Compound & Space group & System & Theory & Migration energy barrier [eV] \\
\hline
Nd$_{2}$PmPa$_{3}$O$_{12}$ & Fddd & Pa vacancy hopping, ion charge: 2, path: the easiest & ML-HSE06 on a learned potential's paths & 3.1 \\
Ti$_{3}$Ni$_{7}$P$_{4}$ & C2/m & P vacancy hopping, ion charge: 2, path: the easiest & ML-r2SCAN+rVV10 on a learned potential's paths & 1.8 \\
CrSi$_{28}$C$_{3}$ & I$\bar{4}$3m & Cr vacancy hopping, ion charge: 2, path: the easiest & ML-HSE06 on a learned potential's paths & 2.6 \\
VGa & Cmcm & Ga migration by the vacancy mechanism, path: the easiest & ML-r2SCAN on a learned potential's paths & 0.5 \\
AgGaO$_{2}$ & R$\bar{3}$m & Ag vacancy hopping, ion charge: 3, path: the easiest & ML-r2SCAN on a learned potential's paths & 0.5 \\
Sc5Al3Mo3 & P2/m & Sc migration by the interstitial mechanism, path: the easiest & ML-r2SCAN on a learned potential's paths & 0.5 \\
Cd2OSe & I-42d & Cd migration by the interstitial mechanism, charge: 2, path: the easiest & ML-r2SCAN on a learned potential's paths & 0.3 \\
CeAuAl3 & I4mm & Al migration by the vacancy mechanism, path: the easiest & ML-r2SCAN on a learned potential's paths & 0.5 \\
Cu$_{2}$HgSiTeCo$_{3}$ & Cm & diffusion of interstitial Cu, ion charge: 1, path: the easiest & ML-r2SCAN on a learned potential's paths & 0.3 \\
Cs2Ba8Si5Pb5 & I4/mmm & Ba migration by the vacancy mechanism, path: the easiest & ML-r2SCAN on a learned potential's paths & 0.7 \\
AlC & P-3m1 & Al migration by the vacancy mechanism, charge: 3, path: the easiest & ML-HSE06 on a learned potential's paths & 1.0 \\
CaGa$_{4}$O$_{7}$ & C2/c & Ca vacancy hopping, ion charge: 2, path: the easiest & ML-HSE06 on a learned potential's paths & 3.4 \\
TiRu$_{7}$O$_{16}$ & Immm & O vacancy hopping, path: the easiest & ML-r2SCAN on a learned potential's paths & 1.4 \\
PoSe & Fm-3m & Po migration by the vacancy mechanism, charge: 2, path: the easiest & ML-r2SCAN+rVV10 on a learned potential's paths & 0.7 \\
Fe$_{15}$Ni$_{5}$Ge$_{8}$ & Amm2 & diffusion of interstitial Fe, path: the easiest & ML-r2SCAN on a learned potential's paths & 0.6 \\
Li$_{3}$FeN$_{2}$ & I$\bar{4}$2d & diffusion of interstitial Li, ion charge: 2, path: the easiest & ML-r2SCAN on a learned potential's paths & 0.5 \\
InSiTe3 & P63/mcm & In migration by the interstitial mechanism, charge: 1, path: the easiest & ML-HSE06 on a learned potential's paths & 0.6 \\
Zn$_{4}$TeS$_{3}$ & R3m & Zn vacancy hopping, ion charge: 2, path: the easiest & ML-HSE06 on a learned potential's paths & 1.1 \\
Zr$_{3}$Zn$_{3}$P & Fd$\bar{3}$m & Zn vacancy hopping, path: the easiest & ML-r2SCAN on a learned potential's paths & 0.7 \\
CaTe & Fm$\bar{3}$m & diffusion of interstitial Ca, ion charge: 2, path: the easiest & ML-r2SCAN+rVV10 on a learned potential's paths & 0.8 \\
Rb$_{3}$MgSn$_{5}$S & Cmcm & diffusion of interstitial Mg, path: the easiest & ML-HSE06 on a learned potential's paths & 0.5 \\
RbLiW$_{3}$O$_{10}$ & Pnma & diffusion of interstitial Li, ion charge: 1, path: the easiest & ML-HSE06 on a learned potential's paths & 0.6 \\
BaCrSe$_{3}$S$_{5}$ & C2/c & S vacancy hopping, ion charge: -2, path: the easiest & ML-r2SCAN on a learned potential's paths & 0.8 \\
NbGe2 & P6222 & Ge migration by the vacancy mechanism, path: the easiest & ML-r2SCAN on a learned potential's paths & 0.4 \\
ZrSO3 & Pnma & Zr migration by the vacancy mechanism, charge: 2, path: the easiest & ML-HSE06 on a learned potential's paths & 2.9 \\
Sb$_{2}$S$_{3}$ & R$\bar{3}$m & S vacancy hopping, ion charge: -2, path: the easiest & ML-r2SCAN+rVV10 on a learned potential's paths & 0.6 \\
LuGaO3 & Pnma & Lu migration by the vacancy mechanism, charge: 3, path: the easiest & ML-r2SCAN on a learned potential's paths & 3.5 \\
Cd3CaTi4O12 & I4mm & Cd migration by the vacancy mechanism, charge: 2, path: the easiest & ML-r2SCAN on a learned potential's paths & 2.0 \\
Cd$_{3}$Sn$_{2}$S$_{7}$ & Cmcm & diffusion of interstitial Cd, ion charge: 2, path: the easiest & ML-r2SCAN on a learned potential's paths & 0.7 \\
Ba$_{3}$Nb$_{2}$O$_{8}$ & R$\bar{3}$m & Ba vacancy hopping, ion charge: 2, path: the easiest & ML-r2SCAN on a learned potential's paths & 1.1 \\
CaPd$_{5}$Bi$_{2}$ & Immm & diffusion of interstitial Bi, path: the easiest & ML-r2SCAN on a learned potential's paths & 0.4 \\
Cs$_{2}$MnWS$_{4}$ & Fddd & Cs vacancy hopping, ion charge: 1, path: the easiest & ML-HSE06 on a learned potential's paths & 0.5 \\